Estimated by a model fitted to DFT

crystal & space group & system & functional & result \\
\hline
SiC & - & Ru_i in the +1 charge state, 3C & estimated r2SCAN & migration barrier 2.16 eV \\
BeO & P63mc & Mo interstitial [+2], wurtzite & ML-HSE06 & diffusion barrier 2.17 eV \\
bulk 2H-WSe2 & - & +2 state of the interstitial Sn atom & estimated r2SCAN & rate-limiting migration barrier 1.58 eV \\
SiO2 & P3221 & P interstitial in the +5 charge state, α-quartz & surrogate HSE06 & diffusion barrier 1.97 eV \\
Y2O3 & Ia-3 & interstitial Hf diffusion, bixbyite, charge +4 & ML-r2SCAN & migration barrier 2.11 eV \\
NiSi2 & Fm-3m & F_Ni-V_Ni pair, fluorite-type & surrogate r2SCAN & migration energy 2.75 eV \\
TiO2 & I41/amd & substitutional P on the O sublattice diffusing with a O vacancy in the +1 charge state, anatase & ML-HSE06 & rate-limiting migration barrier 2.11 eV \\
InGaAs2 & P-4m2 & interstitially diffusing Pt [+2], ordered zinc-blende & ML-estimated HSE06 & kinetic barrier to long-range diffusion 0.8 eV \\
ZnS & F-43m & migration of interstitial Si, zinc-blende, charge +2 & surrogate r2SCAN & hopping barrier for long-range diffusion 0.89 eV \\
Si & Fd-3m & interstitial Cr diffusion, diamond-cubic, charge +2 & ML-predicted r2SCAN & migration barrier 0.9 eV \\
LiTaO3 & R3c & -1 state of Br interstitial, rhombohedral & estimated r2SCAN & hopping barrier for long-range diffusion 1.07 eV \\
CdTe & F-43m & -2 state of the Re_Cd–V_Cd complex, zinc-blende & ML-predicted r2SCAN & diffusion barrier 1.55 eV \\